Crystal  Space group  Case  Method  E_mig [eV]
InGeSe₃  P3̄1m, no. 162  selenium diffusion via vacancies, ion charge: -2, path: the easiest  ML-r2SCAN+rVV10 on a learned potential's paths  1.40
Ca₃SiO  Imma, no. 74  Caᵢ migration, ion charge: 2, path: the easiest  ML-r2SCAN on a learned potential's paths  0.21
TaLi₂SbO₆  R3, no. 146  Liᵢ migration, ion charge: 1, path: the easiest  ML-HSE06 on a learned potential's paths  0.82
BiYBa₂O₆  C2/m, no. 12  bismuth diffusion via vacancies, ion charge: 2, path: the easiest  ML-r2SCAN on a learned potential's paths  2.51
BiCuOSe  P4/nmm  Cu migration by the vacancy mechanism, charge: 1, path: the easiest  ML-r2SCAN on a learned potential's paths  0.22
ZnMgS₂  P3m1, no. 156  Mgᵢ migration, ion charge: 3, path: the easiest  ML-HSE06 on a learned potential's paths  0.80
scheelite-type calcium tungstate  -  Caᵢ migration, ion charge: 2, path: the easiest  ML-r2SCAN on a learned potential's paths  0.48
bcc aluminum  -  Alᵢ migration, path: the easiest  ML-r2SCAN on a learned potential's paths  0.06
RuYP  Pnma, no. 62  Pᵢ migration, path: the easiest  ML-r2SCAN on a learned potential's paths  1.35
ZnAg₂SiSe₂S₂  C2, no. 5  silver diffusion via vacancies, ion charge: 1, path: the easiest  ML-r2SCAN on a learned potential's paths  0.37
Mn₂Mo  Cmm2, no. 35  Moᵢ migration, path: the easiest  ML-r2SCAN on a learned potential's paths  0.65
CoMnNiF₆  P321, no. 150  Niᵢ migration, ion charge: 1, path: the easiest  ML-HSE06 on a learned potential's paths  0.83
GeO (germanium monoxide)  P4/nmm, no. 129  oxygen diffusion via vacancies, path: the easiest  ML-r2SCAN+rVV10 on a learned potential's paths  1.01
W₂TaC₂  R3̄m, no. 166  carbon diffusion via vacancies, path: the easiest  ML-r2SCAN on a learned potential's paths  2.65
C14H13ClO4  P-1  Cl migration by the vacancy mechanism, charge: -1, path: the easiest  ML-r2SCAN+rVV10 on a learned potential's paths  1.00
CoO₂ (cobalt dioxide)  Ia3̄, no. 206  oxygen diffusion via vacancies, ion charge: 2, path: the easiest  ML-HSE06 on a learned potential's paths  1.98
Bi₅Ta₆  P6₃/mmc, no. 194  tantalum diffusion via vacancies, path: the easiest  ML-r2SCAN on a learned potential's paths  2.23
FeAlEr₂Te₃O₃  Pmn2₁, no. 31  oxygen diffusion via vacancies, ion charge: -2, path: the easiest  ML-r2SCAN on a learned potential's paths  1.27
Mn₃Te₄  Fd3̄m, no. 227  tellurium diffusion via vacancies, ion charge: 3, path: the easiest  ML-r2SCAN+rVV10 on a learned potential's paths  0.72
Rb2GeOSeS  C2/m  O migration by the vacancy mechanism, charge: -2, path: the easiest  ML-r2SCAN on a learned potential's paths  0.69
Cd₂ZnO₃  R3̄m, no. 166  cadmium diffusion via vacancies, ion charge: 2, path: the easiest  ML-r2SCAN on a learned potential's paths  0.79
Ba₃SiO  Imma, no. 74  Baᵢ migration, ion charge: 2, path: the easiest  ML-HSE06 on a learned potential's paths  0.06
Y₄N₅  Pbam, no. 55  yttrium diffusion via vacancies, path: the easiest  ML-r2SCAN on a learned potential's paths  1.96